## LaRh(001) [Cmcm] on top of ZnTiO3(0001) [R-3]
ML-r2SCAN+rVV10 with HSE06 band edges results
remark: this method failed a lab check
Schottky barrier to the conduction band: 0.72 eV

## CaPd5C3(001) surface (P4/mmm, no. 123)
ML-r2SCAN results
vacuum work function: 2.70 eV

## CuZn(110)/1L-Sb2Te3 junction
ML-r2SCAN+rVV10 results
unrelaxed separation energy per unit area: 0.82 J/m^2

## CaIn3Bi2 (C2/c)
ML-r2SCAN+rVV10 results
bulk modulus B: 41.2 GPa

## Cs2KFeF6 (Fm-3m)
ML-r2SCAN+U and HSE06 results
total (electronic + ionic) dielectric constant: 7.3

## Sc3CaZrCN4 (C2/m)
ML-r2SCAN results
predicted VBM–CBM gap: 0.00 eV

## monolayer SnS on Zn(0001)
ML-r2SCAN+rVV10 results
unrelaxed separation energy per unit area: 0.54 J/m^2

## melt-quenched amorphous 41.8Al2O3–52.5SrO–5.7SiO2 (mol%)
an ML model of a learned potential results
specific mass: 3.49 g/cm^3

## Sr0.5Pb0.5TiO3/PbTiO3 heterojunction, strained to SrTiO3 (001)
an ML model of a dielectric-dependent hybrid with spin–orbit coupling results
remark: this method failed a lab check
band offset CBM(PbTiO3) − CBM(Sr0.5Pb0.5TiO3): -0.13 eV

## Sc9Mn3GaC4 (Pm-3m, no. 221), Mn_Ga + Ga_Mn antisite pair, charge: 0
ML-r2SCAN results
energy required to interchange two atoms on nearby lattice sites: 0.81 eV

## melt-quenched amorphous 42.1Al2O3–23.1Ta2O5–34.7SiO2 (mol%)
an ML model of a learned potential results
specific mass: 4.21 g/cm^3

## RbCuUS3 (Cmcm, no. 63)
ML-r2SCAN results
CBM effective mass: 3.3 m_0

## Cs12B15Cl11O23 (Cm, no. 8)
ML-r2SCAN+rVV10 results
m_h: 15.2 m_0

## Zr4Pb3C2 (P3m1, no. 156)
ML-r2SCAN results
intrinsic resistivity at 300 K: 18.8 μΩ-cm

## W (Im-3m, no. 229), dilute-limit Co incorporation
ML-r2SCAN results
ΔH_sol (elemental solute reference): 1.19 eV

## Ca17PbSe18 (P4/mmm, no. 123)
an ML model of an optimally tuned hybrid with spin-orbit coupling results
predicted VBM–CBM gap: 2.89 eV